Estimated by a model fitted to DFT

Fm-3m NiSi2(110) on R-3c IrF3(01-12) was studied in ML-r2SCAN+rVV10 (remark: this method failed a lab check: work of separation), where its separation work equals 1.4 J/m^2. Within ML-r2SCAN+rVV10, YAg(110) grown on Cu2SiS3(010) (remark: this method failed a lab check: work of separation) is found to have a separation work of 2.2 J/m^2. Within ML-r2SCAN+rVV10, CuAu(001) grown on CoSn2(110) is found to have a separation work of 2.7 J/m^2. Within ML-r2SCAN+rVV10, TlBiTe2(10-14) grown on AgScSe2(10-10) is found to have a separation work of 0.5 J/m^2. P6/mmm MgB2(10-11) on F-43m ZnTe(111)B was studied in ML-r2SCAN+rVV10 (remark: this method failed a lab check: work of separation), where its separation work equals 0.8 J/m^2. Within ML-r2SCAN+rVV10, ZrPtGe(001) grown on Nb3S4(11-20) is found to have a separation work of 1.6 J/m^2. ScS(100) grown on Al2TiO5(010) was studied in ML-r2SCAN+rVV10 (remark: this method failed a lab check: work of separation), where its separation work equals 1.2 J/m^2. Within ML-r2SCAN+rVV10, LaS(100) grown on KSnAs(10-10) (remark: this method failed a lab check: work of separation) is found to have a separation work of 0.9 J/m^2.